Estimates, from a fitted model

Columns: ML-estimated volume per atom [Å³ per atom]; ML-estimated thermal conductivity [W/(m K)]; ML-estimated melting point [K]
Ag₂HgS₁₂Sb₆Tl₂ 24.7 0.474 780
Cu₂NiH₁₀N₄O₈ 9.07 1.86 570
Be₂BaTeO₆ 12.36 3.07 1700
CaAsI3Br6 37.3 0.57 450
La₃AlZnS₇ (lanthanum aluminum zinc sulfide) 23.0 1.08 1600
InY5O8(OK)2 14.90 2.37 2100
V₂GeC₀.₅₅N₀.₄₅ 11.75 23.1 1900
Pd₇H₅Cl₆OSb 16.71 1.36 680
Cmcm LiErSn2 22.7 20.8 1300
FFeNa2O4S 12.59 1.86 1000
Ag₃DyI₆ (silver dysprosium iodide) 35.5 0.273 800
Sr₃Al₂As₄ (strontium aluminum arsenide) 26.7 1.90 1600
Ba₃EuV₆SF₃₇ 14.41 1.10 760
Pr₀.₀₆Y₀.₉₄H₁.₉₂ (praseodymium yttrium hydride) 12.20 34.7 1500
RbBaI3 47.2 0.59 860
Li2MgTi2Tl4F16 14.80 0.81 780
InLuPd2 18.34 31.7 1800
NaDyAs₄O₁₂ 13.48 3.13 1300
Li₁₄Mo₂W₃O₂₂ (lithium molybdenum tungsten oxide) 10.05 2.05 1200
Mn-In-Au compound MnInAu 20.1 22.8 1100
orthorhombic TbC₃O₅As₉H₂ (Fmm2) 19.55 2.64 790
Sc₃SiSn 21.0 9.6 2100
K3LuPb3O9 15.81 1.81 1300
GaZnHSeO₅ 11.78 1.78 960